# Machine-learning estimates for real and hypothetical materials (not calculations)

| formula | theory | remark | estimated optical band gap (Tauc) [eV] |
|---|---|---|---|
| a-Y0.7Ti0.18Zr0.12Ox | ML-r2SCAN with HSE06's shift | a learned potential made the glass; this method failed a lab check | 4.59 |
| a-Ge–P–Te–Se (31 at.% Ge, 6 at.% P, 31 at.% Te and 32 at.% Se) | ML-r2SCAN with HSE06's shift | a learned potential made the glass; this method failed a lab check | 0.81 |
| amorphous titanium phosphorus zirconium oxynitride (Ti0.48P0.46Zr0.06O1.911N0.212) | ML-r2SCAN with HSE06's shift | a learned potential made the glass; this method failed a lab check | 3.84 |
| amorphous Hf56Sr28Sc16 oxide | ML-r2SCAN with HSE06's shift | a learned potential made the glass; this method failed a lab check | 5.50 |
| a-Al0.49Y0.31P0.2Ox | ML-r2SCAN with HSE06's shift | a learned potential made the glass; this method failed a lab check | 6.30 |
| a-Hf0.57W0.25Si0.13Al0.05Ox | ML-r2SCAN with HSE06's shift | a learned potential made the glass; this method failed a lab check | 4.26 |
| a-La0.68Ta0.27W0.05Ox | ML-r2SCAN with HSE06's shift | a learned potential made the glass; this method failed a lab check | 4.81 |
| a-Ge–Sb–Te–S (50 at.% Ge, 2 at.% Sb, 19 at.% Te and 29 at.% S) | ML-r2SCAN with HSE06's shift | a learned potential made the glass; this method failed a lab check | 0.53 |
| a-Y–As–Sb–Te (61 at.% Y, 20 at.% As, 7 at.% Sb and 12 at.% Te) | ML-r2SCAN with HSE06's shift | a learned potential made the glass; this method failed a lab check | 2.31 |
| amorphous indium oxynitride (InO0.913N0.391) | ML-r2SCAN with HSE06's shift | a learned potential made the glass; this method failed a lab check | 1.62 |
| amorphous tantalum-tellurium-selenium (30 at.% Ta, 30 at.% Te and 40 at.% Se) | ML-r2SCAN with HSE06's shift | a learned potential made the glass; this method failed a lab check | 1.52 |
| a-Hf0.5Lu0.21Si0.18Ca0.11Ox | ML-r2SCAN with HSE06's shift | a learned potential made the glass; this method failed a lab check | 5.70 |
| amorphous Ge59Zn27Ga10W4 oxide | ML-r2SCAN with HSE06's shift | a learned potential made the glass; this method failed a lab check | 3.87 |
| a-Si0.45B0.32Ge0.14La0.09Ox | ML-r2SCAN with HSE06's shift | a learned potential made the glass; this method failed a lab check | 6.36 |
| a-Si–Te (64 at.% Si and 36 at.% Te) | ML-r2SCAN with HSE06's shift | a learned potential made the glass; this method failed a lab check | 1.03 |
| amorphous gallium aluminum oxide (Al/(Ga+Al) = 0.16) | ML-r2SCAN with HSE06's shift | a learned potential made the glass; this method failed a lab check | 3.51 |
| amorphous lutetium sodium oxynitride (Lu0.54Na0.46O0.756N0.189) | ML-r2SCAN with HSE06's shift | a learned potential made the glass; this method failed a lab check | 3.12 |
| amorphous aluminum lanthanum boron silicon oxynitride (Al0.48La0.23B0.16Si0.13O0.454N0.741) | ML-r2SCAN with HSE06's shift | a learned potential made the glass; this method failed a lab check | 4.06 |
| a-Ge–As–Te–S (49 at.% Ge, 19 at.% As, 19 at.% Te and 13 at.% S) | ML-r2SCAN with HSE06's shift | a learned potential made the glass; this method failed a lab check | 0.43 |
| amorphous Al60B34Ge6 oxide | ML-r2SCAN with HSE06's shift | a learned potential made the glass; this method failed a lab check | 5.60 |
| a-Nb0.5Al0.38Si0.12Ox | ML-r2SCAN with HSE06's shift | a learned potential made the glass; this method failed a lab check | 4.40 |
| a-Ga–Se (46 at.% Ga and 54 at.% Se) | ML-r2SCAN with HSE06's shift | a learned potential made the glass; this method failed a lab check | 1.72 |
| a-NbLaTaOx (Nb:La:Ta = 77:16:7) | ML-r2SCAN with HSE06's shift | a learned potential made the glass; this method failed a lab check | 4.27 |
| a-Zn0.43Al0.21Nb0.19Zr0.17Ox | ML-r2SCAN with HSE06's shift | a learned potential made the glass; this method failed a lab check | 4.34 |
| a-La–Ag–S (43 at.% La, 24 at.% Ag and 33 at.% S) | ML-r2SCAN with HSE06's shift | a learned potential made the glass; this method failed a lab check | 2.20 |
| a-Hf0.45Ge0.21Nb0.21Zr0.13Ox | ML-r2SCAN with HSE06's shift | a learned potential made the glass; this method failed a lab check | 4.51 |
| a-Sn0.5Mg0.33Si0.1W0.07Ox | ML-r2SCAN with HSE06's shift | a learned potential made the glass; this method failed a lab check | 3.47 |
| a-Si0.55B0.27Ti0.18Ox | ML-r2SCAN with HSE06's shift | a learned potential made the glass; this method failed a lab check | 4.99 |
| amorphous Si44B26Ni24Na6 oxide | ML-r2SCAN with HSE06's shift | a learned potential made the glass; this method failed a lab check | 5.37 |
| a-Ge–N–Te–Se (25 at.% Ge, 18 at.% N, 44 at.% Te and 13 at.% Se) | ML-r2SCAN with HSE06's shift | a learned potential made the glass; this method failed a lab check | 0.91 |
| a-Hf0.67Si0.22Zn0.11Ox | ML-r2SCAN with HSE06's shift | a learned potential made the glass; this method failed a lab check | 5.57 |
| a-Hf0.61Zr0.22La0.12Sn0.05Ox | ML-r2SCAN with HSE06's shift | a learned potential made the glass; this method failed a lab check | 5.17 |